Machine-learning estimates, not calculations

2H-aluminium nitride, complex of a missing aluminum atom and manganese incorporated on the aluminum sublattice by ML-HSE06 hybrid DFT (remark: shallow levels aren't counted) -> charge-state transition level (+2/+1) referenced to the VBM 0.55 eV
alpha-aluminum(III) oxide (R3̄c), complex of chromium in an interstitial position and iron incorporated on the aluminum sublattice by ML-estimated HSE06 hybrid DFT (remark: shallow levels aren't counted) -> charge-state transition level (-2/-3) under the CBM 0.23 eV
molybdenite (moly disulfide) (P6₃/mmc), complex of potassium in an interstitial position and hafnium incorporated on the molybdenum sublattice by surrogate HSE06 hybrid DFT -> binding energy E_b (positive means attraction) for Hf_{Mo}⁻¹ + Kᵢ⁺¹ → (Hf_{Mo}–Kᵢ)⁰ 0.52 eV
polar orthorhombic hafnium(IV) oxide (Pca2₁), complex of indium incorporated on the hafnium sublattice and iron incorporated on the hafnium sublattice by ML-predicted HSE06 hybrid DFT -> binding energy E_b (positive means attraction) for Fe_{Hf}⁻¹ + In_{Hf}⁻¹ → (Fe_{Hf}–In_{Hf})⁻² -0.09 eV
alpha-tin(II) oxide, complex of lanthanum incorporated on the tin sublattice and potassium incorporated on the tin sublattice by surrogate HSE06 hybrid DFT -> binding energy E_b (positive means attraction) for neutral pair from neutral constituents 0.94 eV
zinc-blende indium monophosphide, interstitial hafnium (Hfᵢ) diffusion, 1+ charge state by ML-predicted r2SCAN meta-GGA -> migration barrier 1.47 eV
La2O3 (P-3m1), Cl migration by the vacancy mechanism, hexagonal, on O's site, paired with a vacancy of O, charge +1 by ML-predicted r2SCAN meta-GGA -> migration barrier 2.7 eV
rutile tin(IV) oxide (P4₂/mnm), complex of manganese in an interstitial position and copper incorporated on the tin sublattice by surrogate HSE06 hybrid DFT (remark: shallow levels aren't counted) -> charge-state transition level (+2/+1) under the CBM 1.85 eV
zinc-blende cadmium(II) telluride, complex of chlorine in an interstitial position and tungsten incorporated on the cadmium sublattice by surrogate HSE06 hybrid DFT -> binding energy E_b (positive means attraction) for W_{Cd}⁺² + Clᵢ⁻¹ → (W_{Cd}–Clᵢ)⁺¹ 0.87 eV
zinc-blende aluminium arsenide (F4̄3m), complex of zirconium incorporated on the aluminum sublattice and molybdenum incorporated on the aluminum sublattice by ML-predicted HSE06 hybrid DFT -> binding energy E_b (positive means attraction) for neutral pair from neutral constituents 0.65 eV
fcc elemental rhodium, vacancy-mediated fluorine diffusion on the rhodium sublattice by surrogate r2SCAN meta-GGA -> migration barrier 1.14 eV
diamond-cubic germanium, complex of nitrogen in an interstitial position and hydrogen in an interstitial position by ML-HSE06 hybrid DFT -> binding energy E_b (positive means attraction) for p-type limit, E_F = E_v 1.43 eV